A fitted model's guesses for known or invented materials.

- Ag(110)/1L InSe: ML-r²SCAN+rVV10 with HSE06 band edges (remark: this method failed a lab check) electron barrier 0.10 eV
- largely disordered BiTi on a-Al2O3, interfacial oxygen 4.5 nm⁻²: ML-DFT-r2SCAN (remark: a learned potential made the glass) unrelaxed work of separation 2.14 J/m²
- SiO2/HfO2 (amorphous, oxide dipole layer with Ac/Li = 75/25): ML-DFT-r2SCAN (remark: a learned potential made the glass; this method failed a lab check; the HfO2 is largely crystalline) threshold shift -0.701 V
- platinum in gold at 900 K: ML-DFT-r2SCAN free energy of segregation to grain boundaries -0.06 eV
- orthorhombic Mn2CoSi in Imm2: ML-DFT-r2SCAN plasma frequency 2.53 eV
- Al3FeCl12 in Cmcm: ML-DFT-HSE06 estimated band gap 2.89 eV
- trigonal Ca2YScO5 in P-3m1: ML-DFT-r2SCAN mean linear thermal expansion at 300 K 10.9 ppm/K
- monoclinic C8H14CuO12 in P2_1: ML-r²SCAN+rVV10 formation energy -0.82 eV/atom